Calculated results with some random noise added

According to approximate HSE06, N substituting for Ge paired with substitutional N on the Ge sublattice in diamond-cubic Ge (space group Fd-3m) has an energy gain upon N_Ge(0) + N_Ge(0) → N_Ge–N_Ge(0) of 2.4 eV.
According to approximate HSE06, B on Si's site next to Hf on Si's site in alpha-quartz SiO2 (space group P3221) has a transition level below conduction band (0/-1) of 5.88 eV.
At the approximate HSE06 level, the F_O-P_Si complex in HfSiO4 (space group I41/amd) (remark: some electrons of F_O–P_Si(-6) may be the host's own; F_O–P_Si(-6) may not be converged; the host may rearrange around F_O–P_Si(-6)) shows a (-4/-6) level measured from the valence band maximum of 6.85 eV.
According to approximate HSE06, vacancy-assisted La on Sc sites (with V_Sc) in the -3 charge state in Sc2O3 (space group Ia-3) (bixbyite) has a rate-limiting migration barrier (in all three dimensions) of 2.55 eV.
According to approximate HSE06, the 1NN complex of one Hf atom in place of a host Al atom with an empty Al lattice site in α-Al2O3 (remark: v_Al can rearrange into a lower defect) has a binding energy (positive if they attract) (between neutral defects) of 7.33 eV.
According to approximate HSE06, interstitial oxygen paired with interstitial oxygen in polar orthorhombic HfO2 (remark: O_i–O_i(-4) may not be converged) has a binding energy (positive if they attract) (Fermi level at mid-gap) of 0.69 eV.
At the approximate HSE06 level, Na on Ca's site next to interstitial H in cubic CaF2 shows a pair binding energy at total charge -2 of 0.19 eV.
At the approximate HSE06 level, a nearest-neighbor pair of the P vacancy and Si substituting for Ga in zinc-blende GaP (remark: Si_Ga–v_P can rearrange into a lower defect; v_P can rearrange into a lower defect) shows a binding energy (positive if they attract) (between neutral defects) of 1.92 eV.
According to approximate HSE06, a Ga_Zr substitution paired with N replacing an O atom in monoclinic ZrO2 (space group P21/c) has a transition level below conduction band (+4/+3) of 4.34 eV.
At the approximate HSE06 level, Mg in place of one C atom next to Si substituting for C in diamond (C) shows a binding energy (positive if they attract) (Fermi level at the conduction band's bottom) of -2.04 eV.
According to approximate HSE06, a vacant carbon site beside substitutional nitrogen on the carbon sublattice in 4H-SiC has a stabilization energy of the pair in N_C(+1) + v_C(0) → N_C–v_C(+1) of 0.64 eV.
According to approximate HSE06, Zn on Al's site next to a vacancy of N in wurtzite AlN (space group P63mc) has a 0/-1 thermodynamic level (from VBM) of 5.33 eV.
At the approximate HSE06 level, the Al_Ti-Mg_Ti complex in tetragonal SrTiO3 (remark: sensitive to the host's soft mode; the perfect host can distort, which the reference lacks; the host may rearrange around Al_Ti–Mg_Ti(0); the host may rearrange around Mg_Ti(0)) shows a binding energy (positive if they attract) (Al_Ti(0) + Mg_Ti(0) → Al_Ti–Mg_Ti(0)) of 0.21 eV.
At the approximate HSE06 level, interstitial lithium diffusion in BAs (space group F-43m) (zinc-blende, charge +1) shows a migration barrier (in all three dimensions) of 1.2 eV.
At the approximate HSE06 level, the N vacancy directly beside C occupying one N site in β-Si3N4 shows a CBM-referenced depth of ε(-2/-3) of -0.46 eV.
At the approximate HSE06 level, the Al_Ga-V_N complex in wurtzite GaN shows a stabilization energy of the pair in Al_Ga(0) + v_N(+1) → Al_Ga–v_N(+1) of -0.75 eV.
According to approximate r2SCAN, the interstitial Al atom in the +3 charge state in SnO (space group P4/nmm) (tetragonal) (remark: The lowest form's or the saddle's largest moves, in the smaller cell and then in HSE06, add up to over 0.8 Å, so HSE06's value is less sure) has an activation energy for migration (within the (0 0 1) plane) of 1.7 eV.
At the approximate r2SCAN level, Be interstitial, q = +2 in TiO2 (rutile) shows a migration enthalpy (along [0 0 1]) of 0.54 eV.
According to approximate HSE06, a vacancy on the Zn site in ZnTe (space group F-43m) has a ε(-1/-2) referenced to the valence band edge of 0.29 eV.
At the approximate HSE06 level, the Li-on-Mg substitution and one Sc atom in place of a host Mg atom on neighbouring sites in MgO (space group Fm-3m) shows a binding energy (positive if they attract) (between neutral defects) of 6.39 eV.
At the approximate HSE06 level, substitutional F on the O sublattice next to N on the O site in InGaZnO4 (space group P2/m) (an ordered alloy) (remark: F_O–N_O(+4) may not be converged) shows a +4/+3 charge-state transition energy above the VBM of 0.31 eV.
At the approximate HSE06 level, a complex of substitutional Ca on the Ga sublattice and a V_Ga vacancy in β-Ga2O3 (remark: Ca_Ga–v_Ga(+3) can rearrange into a lower defect; the host may rearrange around Ca_Ga–v_Ga(+3); Ca_Ga–v_Ga(0) can rearrange into a lower defect; Ca_Ga–v_Ga can rearrange into a lower defect) shows a +3/0 thermodynamic level (from VBM) of 0.5 eV.
At the approximate HSE06 level, Pt on Si's site next to interstitial Si in diamond cubic Si (space group Fd-3m) (remark: Pt_Si–Si_i(0) has rearranged away from the named sites) shows a fixed-charge binding energy (q = 0) of 4.04 eV.
According to approximate HSE06, the B_Ge-B_Ge pair in zinc-blende SiGe (an ordered alloy) has a neutral binding energy of -0.97 eV.
At the approximate r2SCAN level, B in interstitial configuration carrying total charge +3 in zinc-blende CdTe shows a migration energy (in all three dimensions) of 1.17 eV.
At the approximate HSE06 level, a complex of aluminum on the zirconium site and fluorine at an oxygen site in HfZrO4 (space group Pc) (an ordered alloy) shows a binding energy (positive if they attract) (Fermi level at mid-gap) of 0.58 eV.
At the approximate HSE06 level, substitutional Se on the S site in the first coordination shell of a vacancy on the Mo sublattice in molybdenite (MoS2) (space group P63/mmc) shows a reaction energy gain for Se_S(0) + v_Mo(-1) → Se_S–v_Mo(-1) of -0.05 eV.
At the approximate HSE06 level, a complex of S at a N site and a V_N vacancy in zinc-blende BN (remark: S_N–v_N(0) can rearrange into a lower defect; S_N–v_N can rearrange into a lower defect) shows a thermodynamic +1/0 level above the valence band of 3.22 eV.
At the approximate HSE06 level, the Sn-on-In substitution immediately neighbouring Mo on the In sublattice in bixbyite In2O3 (space group Ia-3) shows a charge-conserving binding energy for Mo_In(+1) + Sn_In(+1) → Mo_In–Sn_In(+2) of -0.34 eV.
At the approximate HSE06 level, Hf replacing an Y atom beside Ca at an Y site in bixbyite Y2O3 (remark: the host may rearrange around Ca_Y(+1)) shows a complex binding energy with E_F at the host's own trapped hole's level of -0.28 eV.
At the approximate HSE06 level, the N_O-H_i complex in rutile SnO2 shows a transition level for +1/0 relative to the VBM of 0.93 eV.
At the approximate HSE06 level, the V_S-H_i pair in 2H-WS2 shows a binding energy (positive if they attract) (v_S(-1) + H_i(0) → v_S–H_i(-1)) of 2.27 eV.